Machine-learning estimates, not calculations

[estimated r2SCAN+rVV10] cubic HoTe (100)/hexagonal WN (10-12) stack: work of separation = 2.3 J/m2
[estimated r2SCAN+rVV10] Pm-3m YMg(100) on P4/mbm Mo3B2(100): work of separation = 3.4 J/m2
[estimated r2SCAN+rVV10] α2-Ti3Al (10-10)/tetragonal TiSb2 (112) stack: work of separation = 3.3 J/m2
[estimated r2SCAN+rVV10] hexagonal Ti (0001)/trigonal MgCl2 (0001) stack (remark: this method failed a lab check: work of separation): work of separation = 0.3 J/m2
[estimated r2SCAN+rVV10] orthorhombic SrCaSi (100)/monoclinic ZnWO4 (010) stack: work of separation = 1.1 J/m2
[estimated r2SCAN+rVV10] hexagonal Ho (10-11)/tetragonal CoSn2 (100) stack: work of separation = 2.8 J/m2
[estimated r2SCAN+rVV10] tetragonal BaTiO3 (110)/tetragonal CuInS2 (110) stack: work of separation = 1.2 J/m2
[estimated r2SCAN+rVV10] tetragonal MnPd (110)/cubic TiNiSn (110) stack (remark: this method failed a lab check: work of separation): work of separation = 3.2 J/m2
[estimated r2SCAN+rVV10] TaN (10-11) [P-62m]/hexagonal Ti2AlC (0001) stack: work of separation = 4.2 J/m2
[estimated r2SCAN+rVV10] hexagonal Be (0001)/tetragonal Ti5Se4 (110) stack: work of separation = 1.2 J/m2
[estimated r2SCAN+rVV10] orthorhombic Sr2Sn (001)/rhombohedral KBrO3 (11-20) stack: work of separation = 1.9 J/m2
[estimated r2SCAN+rVV10] tetragonal Hf3Si2 (100)/cubic KBr (100) stack (remark: this method failed a lab check: work of separation): work of separation = 0.6 J/m2
[estimated r2SCAN+rVV10] In (101) on SnO (001) (remark: this method failed a lab check: a work of adhesion's change between two substrates): work of separation = 0.4 J/m2
[estimated r2SCAN+rVV10] R-3c TeO3(10-11) on Cmc21 Si2N2O(010): work of separation = 3.4 J/m2
[estimated r2SCAN+rVV10] P4/mbm Hf3Si2(100) on Fm-3m TaN(100): work of separation = 3.1 J/m2
[estimated r2SCAN+rVV10] Pt (001) on brookite-type TiO2 (001) (remark: this method failed a lab check: a work of adhesion's change between two substrates): work of separation = 1.3 J/m2